# Properties predicted by machine learning for real and hypothetical materials (not first-principles results)

| Crystal | Space group | Functional | Result |
|---|---|---|---|
| Cs3YS3 | P213 | ML-r2SCAN+rVV10 | hole eff. mass 9 mₑ |
| Zn₂GaCr₃Se₈ | R3̄m | ML-r²SCAN | hole eff. mass 1.2 mₑ |
| C₁₄H₁₄O₂S | Pc | ML-r2SCAN+rVV10 | hole eff. mass 8 mₑ |
| Rb₂Ca₃AsPN₂ | R3 | ML-r²SCAN | hole eff. mass 2.4 mₑ |
| RbCsSn2Bi2 | P3m1 | ML-r2SCAN+rVV10 | hole eff. mass 0.23 mₑ |
| Fr₈NaLi₇Np₁₆S₃₂ | Pnma | ML-r²SCAN | hole eff. mass 8 mₑ |
| Bi(C₂H₂O₄)(C₂O₄)·2H₂O | C2/c | ML-r2SCAN+rVV10 | hole eff. mass 5 mₑ |
| Na₂PaMn₂Cu₂Se₆ | P1̄ | ML-r²SCAN | hole eff. mass 3 mₑ |
| Ge3Te2O9 | P63/m | ML-r2SCAN, without spin-orbit coupling, averaged at 300 K, over all directions | average hole effective mass 2.6 mₑ |
| Al₂Ge₆H₃N₁₁ | Cmc2₁ | ML-r²SCAN | hole eff. mass 2.8 mₑ |
| LaMgON | Pmc2₁ | ML-r²SCAN | hole eff. mass 1.1 mₑ |
| La₂NbAl₆O₁₅ | Cm | ML-r²SCAN | hole eff. mass 7 mₑ |